Learned estimates of DFT results:

crystalline Ta3NbN4 on amorphous HfO2 was studied in ML-r2SCAN meta-GGA (remark: a learned potential made the glass; this method failed a lab check), where its effective metal work function equals 4.6 eV. Rh3Tc on amorphous ZrO2 was studied in ML-r2SCAN meta-GGA (remark: a learned potential made the glass; this method failed a lab check), where its effective metal work function equals 4.6 eV. Ti3Pt in contact with zirconia was studied in ML-r2SCAN meta-GGA (remark: a learned potential made the glass; this method failed a lab check), where its effective metal work function equals 3.8 eV. Within ML-r2SCAN meta-GGA, Si3Sc on amorphous SiO2 (remark: a learned potential made the glass; this method failed a lab check) is found to have an effective metal work function of 3.9 eV.